Formula & Space group & Method & Imaginary part of the dielectric function at 633 nm \\
\hline
Ca₂Cd₂SnGe & Pnma & ML-r²SCAN & 33.0 \\
Ca₆Zr₄Al₁₀Ga₁₅Rh₁₅ & C2/c & ML-r²SCAN & 17.5 \\
La₄ZrPd₅ & P4/mmm & ML-r²SCAN & 15.3 \\
MgMn₃S₆ & P3̄m1 & ML-r2SCAN+rVV10 & 7.2 \\
Sc6ZrSb2 & P-62m & ML-r²SCAN & 15.3 \\
Mg₈ZnIn₅ & I4̄ & ML-r²SCAN & 18.0 \\
Ti₆V₅ & P3m1 & ML-r²SCAN & 25.6 \\
Y₃RhZn₂ & Cmmm & ML-r²SCAN & 12.1 \\
Y₃MgPd₈ & R3m & ML-r²SCAN & 20.8 \\
Hf₃Co₄Ir₆Pt₁₆ & R3̄m & ML-r²SCAN & 27.9 \\
In6Y2TeSe3 & C2/m & ML-r²SCAN & 17.3 \\
Li₃Pt & Fm3̄m & ML-r²SCAN & 15.0 \\
Ba₄TiNb₂C₄ & I4̄ & ML-r²SCAN & 8.7 \\
La₂Y₃AlCu₇Si₆ & P4̄m2 & ML-r²SCAN & 16.4 \\
Ni₃MgN & Pm3̄m & ML-r²SCAN & 10.1 \\
LaNi₅InSb₂ & P4/mmm & ML-r²SCAN & 14.1 \\
Pd₇Cu₄Zn & P3̄m1 & ML-r²SCAN & 17.6 \\
VMo₁₃ & C2/m & ML-r²SCAN & 31.1 \\
Au2Bi & Cm & ML-r²SCAN & 27.3 \\
Li5CuAl2 & R3m & ML-r²SCAN & 3.9 \\
TiPd3Au2 & I4/mmm & ML-r²SCAN & 36.5 \\
Pd₉Sn₂Sb & P4/mmm & ML-r²SCAN & 35.2 \\
Ta₅AsFe₄ & P4/mmm & ML-r²SCAN & 26.0 \\
Zr₈NiCu₂ & C2/m & ML-r²SCAN & 24.7 \\